Calculated results with some random noise added

At the approximate HSE06 level, the ($\mathrm{Zr_{Si}}$–$\mathrm{C_{Si}}$) defect complex in low quartz (SiO$_2$) shows a (+/0) charge transition level above the VBM of 1.42 eV. At the approximate HSE06 level, the ($\mathrm{C_{Al}}$–$\mathrm{C_{Al}}$) defect complex in alpha-Al$_2$O$_3$ shows a binding energy E$_b$ for $\mathrm{C_{Al}}^{-}$ + $\mathrm{C_{Al}}^{-}$ ⇌ ($\mathrm{C_{Al}}$–$\mathrm{C_{Al}}$)$^{2-}$ (positive = bound) of 4.59 eV. According to approximate HSE06, P on Si's site next to S on C's site in 4H-SiC [P63mc] has a binding energy E$_b$ for $\mathrm{P_{Si}}^{+}$ + $\mathrm{S_{C}}^{+}$ ⇌ ($\mathrm{P_{Si}}$–$\mathrm{S_{C}}$)$^{2+}$ (positive = bound) of -0.39 eV. At the approximate HSE06 level, interstitial germanium diffusion in zinc-blende BN (q=0) shows a migration barrier in all three dimensions of 5.94 eV. According to approximate r²SCAN, interstitial fluorine diffusion in bixbyite In$_2$O$_3$ (q=-1) has a migration barrier in all three dimensions of 1.78 eV. According to approximate HSE06, the ($\mathrm{Lu_{Hf}}$–$\mathrm{C_{O}}$) defect complex in baddeleyite-type HfO$_2$ (remark: the host may rearrange around C_O–Lu_Hf(+5); C_O–Lu_Hf(+5) may not be converged; the host may rearrange around C_O(+6); C_O(+6) may not be converged) has a binding energy E$_b$ for $\mathrm{C_{O}}^{6+}$ + $\mathrm{Lu_{Hf}}^{-}$ ⇌ ($\mathrm{C_{O}}$–$\mathrm{Lu_{Hf}}$)$^{5+}$ (positive = bound) of 1.56 eV. According to approximate HSE06, the ($\mathrm{Ti_{Ga}}$–$\mathrm{F_{O}}$) defect complex in monoclinic Ga$_2$O$_3$ has a binding energy E$_b$ for $\mathrm{F_{O}}^{+}$ + $\mathrm{Ti_{Ga}}^{+}$ ⇌ ($\mathrm{F_{O}}$–$\mathrm{Ti_{Ga}}$)$^{2+}$ (positive = bound) of -0.54 eV. According to approximate HSE06, the ($\mathrm{Sn_{Ge}}$–$\mathrm{Sb_{Ge}}$) defect complex in diamond-cubic Ge [No. 227] has a binding energy E$_b$ for n-type limit, E$_F$ = E$_c$ (positive = bound) of -0.45 eV.